Q: What does ML-r2SCAN+rVV10 give for Fm-3m NiO(100) on Pmc21 ScAlN2(110) [wurtzite (10-10)] (remark: this method failed a lab check)?
A: The separation work is 1.76 J/m².

Q: What does ML-r2SCAN+rVV10 give for P-3m1 Hf2N2S(0001) on I-42d ZnSnP2(101) (remark: this method failed a lab check)?
A: The separation work is 0.72 J/m².

Task: estimate the ML-r2SCAN+rVV10 result for Pbam calcium orthostannate (111) with a Pm3̄m TbHg(111) overlayer (remark: this method failed a lab check).
Answer: separation work 2.36 J/m²

Q: What does ML-r2SCAN+rVV10 give for Pm3̄m HoRh(110) with a R3̄m antimony telluride (0001) overlayer (remark: this method failed a lab check)?
A: The separation work is 1.55 J/m².

Q: What does ML-r2SCAN+rVV10 give for P4₂/mbc selenium dioxide (100) with a Pnma yttrium scandate (100) overlayer (remark: this method failed a lab check)?
A: The separation work is 0.95 J/m².

Q: What does ML-r2SCAN+rVV10 give for P2₁2₁2₁ ZnO₂H₂(101) with a Pnnm ruthenium diantimonide (101) overlayer (remark: this method failed a lab check)?
A: The separation work is 0.91 J/m².

Q: What does ML-r2SCAN+rVV10 give for Pm3̄m thallium chloride (110) with a Pnma copper antimony disulfide (001) overlayer, coincidence cell 3 (remark: this method failed a lab check)?
A: The separation work is 0.42 J/m².

Q: What does ML-r2SCAN+rVV10 give for Cmcm FeAl₆(001) with a Pca2₁ hafnium oxide (210) overlayer (remark: this method failed a lab check)?
A: The separation work is 1.77 J/m².

Q: What does ML-r2SCAN+rVV10 give for Fm3̄m titanium carbide (100) with a P6₃/mmc MgMoN₂(101̄2) overlayer (remark: this method failed a lab check)?
A: The separation work is 2.33 J/m².

Task: estimate the ML-r2SCAN+rVV10 result for Cmc2₁ dicesium trisulfide (010) with a Fd3̄m zinc aluminate (100) overlayer (remark: this method failed a lab check).
Answer: separation work 1.01 J/m²

Q: What does ML-r2SCAN+rVV10 give for P6₃mc cadmium selenide (0001)A with a R3̄m bismuth(0001) overlayer (remark: this method failed a lab check)?
A: The separation work is 0.41 J/m².

Task: estimate the ML-r2SCAN+rVV10 result for I4̄2d silver aluminum telluride (101) with a R3̄m PtCoO₂(011̄2) overlayer (remark: this method failed a lab check).
Answer: separation work 1.14 J/m²

Q: What does ML-r2SCAN+rVV10 give for Pbam Bi₂Al₄O₉(100) with a Pnma lanthanum lutetium oxide (111) overlayer (remark: this method failed a lab check)?
A: The separation work is 1.33 J/m².

Task: estimate the ML-r2SCAN+rVV10 result for Im3̄m tantalum(110) with a Pnma dicobalt silicide (001) overlayer (remark: this method failed a lab check).
Answer: separation work 5.07 J/m²

Task: estimate the ML-r2SCAN+rVV10 result for C2/m gallium oxide (100) with a Pbam Ti₉Se₂(010) overlayer (remark: this method failed a lab check).
Answer: separation work 1.56 J/m²

Task: estimate the ML-r2SCAN+rVV10 result for I4̄2m copper cadmium tin sulfide (103) with an Im3̄m niobium(110) overlayer (remark: this method failed a lab check).
Answer: separation work 3.20 J/m²

Task: estimate the ML-r2SCAN+rVV10 result for C2/m niobium diantimonide (001) with a Cmcm Pd₃S(110) overlayer (remark: this method failed a lab check).
Answer: separation work 3.16 J/m²

Q: What does ML-r2SCAN+rVV10 give for P4/nmm lanthanum copper oxyselenide (100) with an I4/mcm copper dialuminide (101) overlayer (remark: this method failed a lab check)?
A: The separation work is 1.17 J/m².

Q: What does ML-r2SCAN+rVV10 give for Pmn21 Ag3PS4(010) on R3m CsGeI3(11-20) (remark: this method failed a lab check)?
A: The separation work is 0.26 J/m².

Task: estimate the ML-r2SCAN+rVV10 result for P4₂/mnm germanium dioxide (100) with a P6₃/mmc molybdenum ditelluride (0001) overlayer (remark: this method failed a lab check).
Answer: separation work 0.33 J/m²

Task: estimate the ML-r2SCAN+rVV10 result for P4mm lead titanate (100) with a P6₃/mcm Hf₅Al₃N(101̄0) overlayer (remark: this method failed a lab check).
Answer: separation work 2.29 J/m²

Task: estimate the ML-r2SCAN+rVV10 result for R3̄m Bi₂Te₂S(0001) with a Pn3̄m cuprous oxide (110) overlayer, coincidence cell 2 (remark: this method failed a lab check).
Answer: separation work 0.82 J/m²

Q: What does ML-r2SCAN+rVV10 give for Pm3̄m HoTl(100) with a Fm3̄m niobium nitride (100) overlayer, coincidence cell 4 (remark: this method failed a lab check)?
A: The separation work is 2.64 J/m².

Task: estimate the ML-r2SCAN+rVV10 result for I4̄2d silica(001) with a P2₁/c Ag₂SiS₃(001) overlayer (remark: this method failed a lab check).
Answer: separation work 1.05 J/m²

Task: estimate the ML-r2SCAN+rVV10 result for Cmcm strontium pyrotantalate (010) with a P4̄m2 InGaSb₂(001) [zincblende (100)] overlayer (remark: this method failed a lab check).
Answer: separation work 0.50 J/m²

Q: What does ML-r2SCAN+rVV10 give for Fm3̄m hafnium dodecaboride (110) with a Pnma tin monosulfide (100) overlayer (remark: this method failed a lab check)?
A: The separation work is 1.46 J/m².

Q: What does ML-r2SCAN+rVV10 give for P6₃/mmc AuSn(101̄0) with a P6̄m2 zirconium monotelluride (112̄0) overlayer (remark: this method failed a lab check)?
A: The separation work is 1.48 J/m².

Q: What does ML-r2SCAN+rVV10 give for Fd3̄m germanium(100) with a C2/c SrGa₄O₇(110) overlayer, coincidence cell 3 (remark: this method failed a lab check)?
A: The separation work is 1.49 J/m².

Task: estimate the ML-r2SCAN+rVV10 result for Cmcm V2B3(010) on P21/c La2Si2O7(001) (remark: this method failed a lab check).
Answer: separation work 1.70 J/m²

Task: estimate the ML-r2SCAN+rVV10 result for R-3m RbHoSe2(0001) on P3121 Se(10-10) (remark: this method failed a lab check).
Answer: separation work 0.33 J/m²

Task: estimate the ML-r2SCAN+rVV10 result for Fm-3m Co2MnSi(110) on Fddd RuGa2(010) (remark: this method failed a lab check).
Answer: separation work 3.87 J/m²

Task: estimate the ML-r2SCAN+rVV10 result for Fm3̄m potassium chloride (100) with a R32 nickel subsulfide (011̄2) overlayer (remark: this method failed a lab check).
Answer: separation work 0.45 J/m²